Within ML-HSE06 with spin–orbit coupling, the interface of In0.25Ga0.75P0.1875Sb0.8125 with InAsP (P fraction 0.9375), coherently strained to (110)-oriented AlSb (remark: this method failed a lab check) is found to have a valence band offset Ev(first layer) − Ev(second layer) of 0.71 eV.
Within ML-r²SCAN+rVV10, Fd-3m CoAl2O4(100) on Pnnm OsP2(101) (remark: this method failed a lab check) is found to have a work of interfacial separation of 2.16 J m⁻².
A dilute Nb solute in Rh in P63/mmc was studied in ML-r²SCAN, where its solution enthalpy referenced to the pure solute element equals -2.01 eV.
P12H11F2HgN3O2 in P-1 was studied in ML-HSE, where its predicted band gap equals 3.35 eV.
Zn2ZrO4 in No. 12 was studied in ML-r²SCAN, where its clamped-ion dielectric permittivity ε(∞) equals 3.98.
Within ML-r²SCAN+rVV10 with HSE06 band edges, the aluminum arsenide (110)/selenium(10-10) interface is found to have a valence band offset Ev(film) − Ev(substrate) of -0.23 eV.
A Li atom occupying a Sr lattice site (LiSr) in Sr2In2O5 in No. 12 was studied in ML-HSE (remark: further charges may be stable), where its acceptor ionization energy (0/-1) equals 0.69 eV.
Within ML-r²SCAN+rVV10, ML lead iodide supported on lead(110) is found to have a work per unit area to rigidly separate the interface of 0.24 J m⁻².
Zr and Tl on each other's sites in Zr4TlC3 in No. 166 (charge: 0) was studied in ML-r²SCAN, where its antisite pair formation energy (nearby sites) equals 4.48 eV.
Within ML-RPBE, the (010) facet of LaPd6ThTe4S4 in No. 2 is found to have an adsorption energy of CO calculated with the RPBE functional of -0.78 eV.
Within ML-r²SCAN, a crystalline TiVN2 gate electrode on amorphous zirconia, interfacial oxygen 7 nm⁻² (remark: a learned potential made the glass) is found to have an unrelaxed Wad of 4.22 J m⁻².
Os2SbTe4 in No. 121 was studied in ML-r²SCAN+rVV10 (remark: without LO-TO splitting), where its highest optical phonon frequency at Γ equals 215 cm-1.
The (001) surface of CsK2LiGe2Si2 in Pnma was studied in ML-r²SCAN, where its ionization energy equals 2.39 eV.
Within ML-r²SCAN, the (112) surface of La6Si2Pb4O21 in C2/c (from the bulk band edges) is found to have an ionization energy of 6.36 eV.
MgTl2CdF6 in P1 was studied in ML-r²SCAN+rVV10 (remark: without LO-TO splitting), where its highest optical phonon frequency at Γ equals 484 cm-1.
A Si atom occupying a B lattice site (SiB) in BaZn(BO3)F in No. 174 was studied in ML-HSE (remark: further charges may be stable), where its (+1/0) charge transition level above the VBM equals 3.16 eV.